# Properties predicted by machine learning for materials that may not exist (not calculations)

ML-HSE06+SOC gives an InGaN (In fraction 0.25)/In0.1875Al0.75Ga0.0625N heterostructure, strained to Al0.5Ga0.5N (0001) (remark: this method failed a lab check) a hole barrier from the first layer into the second of 0.60 eV.
ML-HSE06 predicts that Y2TeS (R3m, rhombohedral) has an estimated band gap of 0.00 eV.
ML-r²SCAN predicts that Ba2MnPt3Sb4 (Fm-3m) has a plasma frequency of 3.53 eV.
ML-r2SCAN+U predicts that the (010) facet of thallium magnesium chloride Tl2Mg3Cl8 (Cmmm, orthorhombic) has a surface energy of 0.14 J/m2.
ML-HSE06 predicts that CaFeAlBa (P4/nmm) has an estimated band gap of 0.00 eV.
ML-r2SCAN+rVV10 gives CsAgInAlTe4 (I-4, tetragonal) an energy of formation of -0.63 eV/atom.
ML-r2SCAN+rVV10 gives the C12H8Cl3NO2S (111) surface (P-1, triclinic) a surface energy of 0.12 J/m2.
ML-r2SCAN+rVV10 predicts that the thallium silver uranium sulfide TlAgUS3 (Cmcm, orthorhombic) has a mean electron mass of 3.7 m_e.
ML-r2SCAN with HSE06's shift gives glassy Hf48S52 (remark: a learned potential made the glass; this method failed a lab check) an estimated Tauc gap of 3.06 eV.
ML-r2SCAN+U gives the thulium tantalum oxide TmTaO4 (P6_322, hexagonal) an energy of formation of -3.58 eV/atom.
ML-r²SCAN gives Cs4NiPtAs4 (Pnnm) a bulk modulus of 21.2 GPa.
ML-r2SCAN+rVV10 predicts that hexagonal AgCoO2(0001) with a hexagonal TiB2(0001) overlayer (remark: this method failed a lab check) has a work of separation of 2.90 J/m².
ML-r2SCAN with HSE06 band edges gives TiSb2 on a ZnO(000-1) substrate (remark: this method failed a lab check) an electron barrier of 0.24 eV.
ML-r2SCAN+rVV10 with HSE06 band edges predicts that ML WSSe (Se side down)/TiN(110) (remark: this method failed a lab check) has an electron barrier of 0.47 eV.
ML-r²SCAN gives the actinium mercury oxide Ac2Hg2O5 (P4_2/m, tetragonal) a bulk modulus of 91 GPa.
ML-HSE06 predicts that KPuGe2S7 (P21/c) has an estimated band gap of 2.44 eV.
ML-r2SCAN with HSE06 band edges gives IrGa on Si(110) (remark: this method failed a lab check) an electron barrier of 0.64 eV.
ML-HSE06+SOC predicts that a CdMgS (Cd fraction 0.25)/In0.6875Al0.1875Ga0.125P heterostructure, strained to GaAs (110) (remark: this method failed a lab check) has a hole barrier from the first layer into the second of -1.76 eV.
ML-r2SCAN+rVV10 gives SrAgSBr (R-3m) a mean electron mass of 0.34 m_e.
ML-r²SCAN gives the (100) surface of AgAl (P213) a surface energy of 0.83 J/m2.
an ML model of a dielectric-dependent hybrid+SOC predicts that a Ba0.5Sr0.5Sn0.25Ge0.75O3/KNbO3 heterostructure, strained to AgNbO3 (001) (remark: this method failed a lab check) has an electron barrier from the first layer into the second of 0.68 eV.
ML-r2SCAN+rVV10 gives Li2LaCeS4 (P2/m) an estimated band gap of 0.54 eV.
ML-PBEsol+U predicts that the barium manganese fluoride Ba2MnF6 (P-3m1, trigonal) has a static permittivity of 15.1.
ML-r2SCAN, quasi-harmonic to first order predicts that YGa3PdRh (Cm) has a mean linear thermal expansion at 300 K by r2SCAN of 12.0 10⁻⁶/K.
ML-r2SCAN+rVV10 predicts that Ba2GeS4 (Ama2, orthorhombic) has a hole mass of 1.76 m_e.
an ML model of a dielectric-dependent hybrid+SOC gives a β-(Al0.25Ga0.75)2O3/β-AlIn0.5Ga0.5O3 heterostructure, strained to β-Al1.5Ga0.5O3 (010) (remark: this method failed a lab check) a hole barrier from the first layer into the second of 0.03 eV.
ML-r²SCAN predicts that the Zr2Sc10Os9Ru9W6 (10-14) surface (R-3m, rhombohedral) has a surface energy of 2.88 J/m2.
ML-r2SCAN on a learned potential's paths predicts that migration of the O vacancy in Y4Sb3O (I-42d, tetragonal) (path: the easiest) has a migration barrier of 2.16 eV.
ML-r2SCAN+U predicts that the Mn2Si(P2O7)2 (100) surface (C2/c, monoclinic) (from the bulk band edges) has an ionization energy of 6.34 eV.
ML-r²SCAN predicts that the (101) surface of BaSrYNbO6 (P42/n) has an ionization energy of 4.06 eV.
ML-r²SCAN predicts that intermetallic Cu3NbSr (P6_3/mmc, hexagonal) has a plasma frequency of 2.83 eV.
ML-r²SCAN gives the (211) facet of thorium hafnium nitride ThHf5N8 (P4_332, cubic) an ionization energy of 3.91 eV.